These notes report only estimates from a machine-learned model of what the named methods would give, not calculations or measurements. Some random noise has been added.

Based on ML-predicted HSE06, the pair binding energy for a pair of adjacent defects in Si comprising the S_i defect and an interstitial Mn atom (remark: all defects neutral) is estimated at 1.2 eV.
The entry for the defect in germanium made by adding an extra Cr atom between lattice sites to a monovacancy with four N substituted in its first shell records the ML-predicted HSE06 capture energy (drop in energy on adding one neutral interstitial to the neutral cluster) as 1.6 eV.
The value we adopt for the ML-predicted HSE06 interstitial detachment energy (cost of moving the added interstitial far from the cluster, all species neutral) of the dopant-decorated vacancy ZnV in silicon with Cr at an interstitial site attached is 2.61 eV.
The pair stabilization energy (energy saved by combining two neutral defects into a neutral complex) obtained with ML-predicted HSE06 for the first-neighbour pair formed by the C interstitial and Nb at an interstitial site in SiGe, ordered as zinc blende (the real alloy is random) is 1.7 eV.
